Estimates for ideal, clean interfaces

Compound  Functional  Remark  Work of separation [J/m²]
Ni(111) on ZrSi2(001) (C49 structure)  surrogate r²SCAN+rVV10  this method has passed no lab check, and failed one on pairs that react  4
Ba3GeO(010) on a BiOF(001) substrate  surrogate r²SCAN+rVV10  -  0.7
orthorhombic SrZrO3(010) on a BaO2(001) substrate  surrogate r²SCAN+rVV10  -  0.8
Pa(101) on a CsAgO(101) substrate  surrogate r²SCAN+rVV10  this method failed a lab check: work of separation  2.8
cubic C(111) on a CsO(011) substrate  surrogate r²SCAN+rVV10  -  0.6
Nb3Au(111) on an Y2C(0001) substrate  surrogate r²SCAN+rVV10  -  2.7
CoPt(100) on an Ag2MoO4(110) substrate  surrogate r²SCAN+rVV10  this method failed a lab check: work of separation  1.9
Be(0001) on TiSi-ended Ti5Si3(10−11) (Mn5Si3 structure)  surrogate r²SCAN+rVV10  this method has passed no lab check, and failed one on pairs that react  2.6
MoB2(10-14) on an AgScSe2(10-14) substrate  surrogate r²SCAN+rVV10  this method failed a lab check: work of separation  1.3
Y2C(0001) on a Mo2N(001) substrate  surrogate r²SCAN+rVV10  -  2.8
P-43m Cu3TaSe4(100) on R-3m NaInSe2(10-14)  surrogate r²SCAN+rVV10  -  0.7
Pt3Sn(111) on B-ended MoB2(0001) (rhombohedral MoB2 structure)  surrogate r²SCAN+rVV10  this method has passed no lab check, and failed one on pairs that react  2.6
hexagonal Co(0001) on a LaGa2(10-12) substrate  surrogate r²SCAN+rVV10  -  2.7
TiH2(101) on a LaRu2(111) substrate  surrogate r²SCAN+rVV10  -  2
ZrTe5(010) on a TlSbTe2(0001) substrate  surrogate r²SCAN+rVV10  this method failed a lab check: work of separation  0.3
Sr(001)/NbN(110)  surrogate r²SCAN+rVV10  this method has passed no lab check, and failed one on pairs that react  2.3